Surrogate-model predictions (not calculations):

We ran ML-r2SCAN+rVV10 on orthorhombic Si2N2O(110) grown on triclinic CaGe2O5(100) and found that its interface dipole is 0.50 eV.

We ran ML-r2SCAN meta-GGA on LaAgAuDy (#129) and found that its lowest plasmon is 11.4 eV.